Estimates, from a fitted model

Each compound, then its ML-estimated bandgap [eV]
Li₃AlP₁.₉Ge₀.₁: 2.30
Ge₀.₁₈Sn₀.₈₂S: 1.28
SrSiS₃: 4.02
Lu₀.₈₁Ho₀.₁₉VO₄: 3.70
YCu₀.₉₄Zn₀.₀₆O₂: 3.54
Tl2Cu2Ge0.6Sn0.4S4: 1.55
CsBi0.4Te1.6O6: 2.48
Na5Al2Fe3O10: 2.78